# Approximate values from a learned model for possibly hypothetical materials

ML-r²SCAN gives Y2NpO6 [Immm] an estimated band gap of 0.56 eV.